Properties predicted by machine learning for known or invented materials (not calculations)

When tetragonal Ag₂GaInNb₆Sb₄Te₁₄ (I4̄) is calculated with ML-r2SCAN+rVV10, the shear modulus is 35.1 GPa.